Compound  Theory  Remark  Work of separation (WoS) [J m⁻²]
CaTiO3(010) deposited on La2Sn2O7(100)  ML-r2SCAN+rVV10  this method failed a lab check  2.03
Y2Ti2O7(100) deposited on monoclinic BiVO4(010)  ML-r2SCAN+rVV10  this method failed a lab check  1.20
RbSmS2(10-11) deposited on RbNdS2(10-11)  ML-r2SCAN+rVV10  this method failed a lab check  0.61
Ir2Si(001) deposited on VIr3(100), coincidence cell 3  ML-r2SCAN+rVV10  this method failed a lab check  5.47
CaSO4(100) deposited on CaF2(111)  ML-r2SCAN+rVV10  this method failed a lab check  0.63
WO3(001) deposited on FeS2(100)  ML-r2SCAN+rVV10  this method failed a lab check  0.78
Fm-3m InTe(100) on Pm-3m BaSnO3(100)  ML-r2SCAN+rVV10  this method failed a lab check  0.81
Pd2Si(11-21) deposited on TaS3(10-2)  ML-r2SCAN+rVV10  this method failed a lab check  0.78
MnIr(101) deposited on KCl(100)  ML-r2SCAN+rVV10  this method failed a lab check  0.49
Li(110) deposited on BeTe(100)  ML-r2SCAN+rVV10  this method failed a lab check  1.36
Fm-3m BaF2(111) on Fm-3m MgSe(100)  ML-r2SCAN+rVV10  this method failed a lab check  0.68
CaBr2(010) deposited on B6O(10-11), coincidence cell 3  ML-r2SCAN+rVV10  this method failed a lab check  1.11